Estimated by a model fitted to DFT

ML-estimated HSE06 run on diamond cubic Si, Mn_i-Na_i pair (remark: shallow levels aren't counted) finished: energy of the +2/+1 transition below the conduction band bottom = 0.49 eV
ML-predicted HSE06 run on zinc-blende GaP, F at a site normally held by P with a vacant P site as its nearest neighbour finished: charge-conserving binding energy for F_P(-1) + v_P(-1) → F_P–v_P(-2) = 1.02 eV
estimated HSE06 run on monoclinic ZrO2 [P21/c], F_i interstitial next to an extra, interstitial Fe atom finished: binding energy (positive if they attract) (F_i(-1) + Fe_i(+2) → F_i–Fe_i(+1)) = 0.8 eV
ML-estimated HSE06 run on zinc-blende InP [F-43m], nearest-neighbor pair of N substituting for P and a Li atom occupying an In site (remark: shallow levels aren't counted) finished: thermodynamic charge transition level (-1/-2) from the valence band = 0.39 eV
ML-HSE06 run on 4H-SiC, interstitial F and substitutional Mg on the C site on neighbouring sites finished: fixed-charge binding energy (q = +3) = 1.9 eV
ML-estimated HSE06 run on hafnon, HfSiO4, diffusing Mn interstitials in charge state +2 finished: migration enthalpy = 0.44 eV
ML-predicted HSE06 run on bixbyite In2O3 [Ia-3], substitutional C on the O sublattice paired with Ca in place of one In atom finished: fixed-charge binding energy for C_O(+2) + Ca_In(-1) → C_O–Ca_In(+1) = 1.18 eV
ML-estimated HSE06 run on ZnO [P63mc], migration of interstitial ruthenium, wurtzite, charge +2 finished: rate-limiting migration barrier = 1.61 eV
ML-HSE06 run on monoclinic HfO2, nearest-neighbour configuration of Re occupying one Hf site and S substituting for O (remark: shallow levels aren't counted) finished: +5/+3 level relative to the VBM = 1.23 eV
ML-estimated HSE06 run on diamond, complex of aluminum substituting for carbon and fluorine in place of one carbon atom (remark: shallow levels aren't counted) finished: ε(+1/0) above the valence band maximum = 1.83 eV
ML-predicted HSE06 run on rock-salt MgO, complex of a Sn_Mg substitution and interstitial F finished: binding energy with pair and constituents neutral = 4.06 eV
ML-predicted HSE06 run on wurtzite AlN, B-on-Al substitution next to As on the N sublattice (remark: shallow levels aren't counted) finished: position of the +3/+2 level above the VBM = 0.61 eV
ML-estimated HSE06 run on β-Si3N4, Al on the Si sublattice directly beside an extra Cr atom between lattice sites finished: binding energy (positive if they attract) (between neutral defects) = 3.83 eV
surrogate HSE06 run on wurtzite BeO [P63mc], single Co interstitial directly beside Ni substituting for Be finished: binding energy of the complex formed via Ni_Be(-2) + Co_i(+1) → Ni_Be–Co_i(-1) = 2.63 eV
surrogate HSE06 run on zinc-blende SiGe, vacant Si site paired with the Li_i defect at nearest-neighbour distance, an ordered alloy finished: binding energy with pair and constituents neutral = 1.53 eV
estimated HSE06 run on α-Al2O3, P on O's site next to interstitial F finished: binding energy for P_O(+5) + F_i(+1) → P_O–F_i(+6) = 2.35 eV
ML-r2SCAN run on cuprite Cu2O, Sb atom at an interstitial site [+1] finished: rate-limiting migration barrier = 0.54 eV
ML-estimated r2SCAN run on GeO2, N interstitial, q = +1, α-quartz finished: energy barrier for diffusion (excluding formation) = 1.44 eV
estimated HSE06 run on bulk hexagonal BN, substitutional Zr on the B sublattice beside Ti substituting for B finished: binding energy of the 0 complex = 1.37 eV
ML-predicted HSE06 run on bixbyite Sc2O3, complex of Ge replacing a Sc atom and a C interstitial (remark: shallow levels aren't counted) finished: position of the +1/-1 level above the VBM = 3.67 eV
surrogate HSE06 run on anatase (TiO2), Al_Ti-P_Ti pair (remark: shallow levels aren't counted) finished: position of the +1/0 level above the VBM = 0.75 eV
ML-HSE06 run on CuAu-I ordered InGaAs2, vacancy left by a missing Ga atom and interstitial Ni side by side, an ordered alloy finished: binding energy associated with v_Ga(-1) + Ni_i(0) → v_Ga–Ni_i(-1) = 1.84 eV
ML-HSE06 run on β-Ga2O3, 1NN complex of a single Cr interstitial with substitutional Sn on the Ga site (remark: shallow levels aren't counted) finished: +4/+3 level, VBM-referenced = 1.02 eV
ML-predicted HSE06 run on crystalline InGaZnO4, with Ga and Zn ordered in rows, gallium replacing a zinc atom next to a phosphorus atom occupying an indium site finished: binding energy when E_F lies at mid-gap = -0.46 eV